# Output of a DFT surrogate (not simulated directly)

* monoclinic Y4FeAg4Ru [Cm]: ML-r2SCAN daylight transmittance of a 10 nm film 27 %
* tetragonal Ba5Ge2Sb [I4/mcm]: ML-r2SCAN daylight transmittance of a 10 nm film 33 %